These calculated values have been blurred a little, so none is exact

formula, space group, system, method, remark, result
wurtzite GaN, -, Al on the Ga site paired with substitutional Sn on the Ga sublattice, approximate HSE06, -, binding energy for Al_Ga(0) + Sn_Ga(+1) → Al_Ga–Sn_Ga(+1) -0.31 eV
α-quartz SiO2, -, 1NN complex of F at a site normally held by O with the P_Si substitutional defect, approximate HSE06, -, pair binding energy for a Fermi level at the conduction band's bottom 0.5 eV
HfO2, Pca21, one Y atom in place of a host Hf atom next to Y occupying one Hf site, approximate HSE06, -, binding energy (positive if they attract) (between neutral defects) 0.49 eV
diamond cubic Si, Fd-3m, As on Si's site next to a vacancy of Si, approximate HSE06, the host may rearrange around v_Si(-2), stabilization energy of the pair in As_Si(+1) + v_Si(-2) → As_Si–v_Si(-1) 1.74 eV
wurtzite AlN, -, nearest-neighbour configuration of Li substituting for Al and B substituting for Al, approximate HSE06, the host may rearrange around B_Al–Li_Al(+1), charge-conserving binding energy for B_Al(+1) + Li_Al(0) → B_Al–Li_Al(+1) 0.44 eV
alpha-Al2O3, -, C occupying one Al site and C substituting for Al on neighbouring sites, approximate HSE06, C_Al–C_Al(-4) may not be converged; the host may rearrange around C_Al(-3), complex binding energy for total charge -4 4.69 eV
4H-SiC, -, single Sc atom replacing Si paired with the F_i defect at nearest-neighbour distance, approximate HSE06, -, neutral binding energy 2.75 eV
β-Ga2O3, C2/m, "Li_Ga substitution next to an extra, interstitial Li atom", approximate HSE06, the host may rearrange around Li_Ga–Li_i(+2), pair binding energy (Li_Ga(+1) + Li_i(+1) → Li_Ga–Li_i(+2)) 0.11 eV